Estimates, from a fitted model

Columns: ML-estimated static dielectric constant; ML-estimated Debye temperature θ_D [kelvin]; ML-estimated tensile modulus [GPa]; ML-estimated thermal conductivity [W/(cm K)]
monoclinic Cu₂MgMoO₆ (P2₁/c) is 9, 372, 91, 0.025
B₃NdO₁₀Sr₄ is 11, 404, 97, 0.014
Br₇Na₃Sn₂ is 16, 149, 18.8, 0.0046
Ti0.25Zr0.245Te0.005Hf0.25Sn0.25O2 is 28, 487, 203, 0.028
KPrMo2O8 is 11, 311, 70, 0.025
hexagonal O₉Si₃SnSr (P6̄c2) is 7.3, 539, 147, 0.029
Hf₂O₁₀SnSr₄ is 21, 461, 192, 0.021
Fe₁₃Gd₃O₂₄ is 21, 518, 189, 0.048
O₃RbSb is 9, 340, 90, 0.039
Co3(RhS3)3H2S (P-1) is 14, 356, 110, 0.047
BiNbO₆Ti is 90, 406, 150, 0.015
Na₂CaAl₀.₀₁V₃.₉₉O₁₂ is 7.9, 397, 65, 0.021
Ir₂O₇TaTl is 30, 328, 197, 0.039
F₁₁Li₂NbSn is 6.7, 323, 48.7, 0.015
CaHfO₇Ti₂ is 51, 544, 228, 0.017
Au₂Bi₂O₁₆Se₂Zr₃ is 25, 292, 91, 0.013